Estimated by a model fitted to DFT

Im-3m K(111) on Im-3m W(111); ML-r²SCAN+rVV10; interfacial work of separation: 1.28 J/m2
Pm-3m ThRh3(100) on Im-3m Na(110); ML-r²SCAN+rVV10; interfacial work of separation: 1.7 J/m2
Pnma bismuth sulfide (100) deposited on P-3m1 lanthanum oxyselenide (0001); ML-r²SCAN+rVV10; interfacial work of separation: 0.54 J/m2
I4/mmm WSi2(001) on C2/m CoGe(100); ML-r²SCAN+rVV10; interfacial work of separation: 3.29 J/m2
Pm-3m TbMg(100) deposited on P4/mmm SrNb4O6(001); ML-r²SCAN+rVV10; interfacial work of separation: 2.47 J/m2
Fm-3m praseodymium dihydride (111) deposited on P63/mmc titanium monoselenide (10-10); ML-r²SCAN+rVV10; interfacial work of separation: 1.1 J/m2
Fm-3m lithium antimonide (111) deposited on Cmce potassium peroxide (111); ML-r²SCAN+rVV10; interfacial work of separation: 0.84 J/m2
Fm-3m cobalt disilicide (111) deposited on Pm-3m HoRh(111); ML-r²SCAN+rVV10; interfacial work of separation: 3.86 J/m2
C2/m NbTe2(10-1) on P63/mmc SrIn2P2(0001); ML-r²SCAN+rVV10 (remark: this method failed a lab check: work of separation); interfacial work of separation: 0.8 J/m2
Immm Rb2PtS2(001) on P4/nmm ThOSe(001); ML-r²SCAN+rVV10; interfacial work of separation: 0.39 J/m2
Pbcn ditungsten carbide (010) deposited on P-3m1 Zr5Te6(10-11); ML-r²SCAN+rVV10; interfacial work of separation: 2.59 J/m2
Fm-3m platinum(100) deposited on Pnma strontium zinc oxide (001); ML-r²SCAN+rVV10 (remark: this method failed a lab check: work of separation); interfacial work of separation: 1.89 J/m2
P63/mmc thallium(10-11) deposited on I41/amd tin(101); ML-r²SCAN+rVV10; interfacial work of separation: 0.95 J/m2
rutile-structured magnesium fluoride (101) covered by lanthanum(111); ML-r²SCAN+rVV10 (remark: this method failed a lab check: a work of adhesion's change between two substrates); interfacial work of separation: 0.73 J/m2
Fm-3m TaC(100) on Pm-3m LuMg(110); ML-r²SCAN+rVV10; interfacial work of separation: 2.72 J/m2
Cmcm CaTi2O4(010) on P63/mmc NbSe2(0001); ML-r²SCAN+rVV10; interfacial work of separation: 1.36 J/m2
Pbcn dimolybdenum carbide (010) deposited on Pm-3m VRh3(110); ML-r²SCAN+rVV10; interfacial work of separation: 4.76 J/m2
WC-terminated ζ-Fe2N-structured ditungsten carbide (110) covered by platinum(001); ML-r²SCAN+rVV10 (remark: this method has passed no lab check, and failed one on pairs that react); interfacial work of separation: 4.78 J/m2
Pm-3m MgAu(111) deposited on P6/mmm hafnium diboride (10-11); ML-r²SCAN+rVV10; interfacial work of separation: 2.36 J/m2
Im-3m Nb(110) on Im-3m W(100); ML-r²SCAN+rVV10; interfacial work of separation: 5.31 J/m2
Pm-3m BaNbO3(111) deposited on R-3 zinc metatitanate (0001); ML-r²SCAN+rVV10 (remark: this method failed a lab check: work of separation); interfacial work of separation: 2.47 J/m2
F-43m BeTe(110) on R-3m B(11-20); ML-r²SCAN+rVV10; interfacial work of separation: 1.2 J/m2
R-3m B6P(10-11) on Pnma LaYO3(001); ML-r²SCAN+rVV10; interfacial work of separation: 2.54 J/m2
R-3m molybdenum diboride (10-14) deposited on Pm-3m scandium trialuminide (110); ML-r²SCAN+rVV10; interfacial work of separation: 3.52 J/m2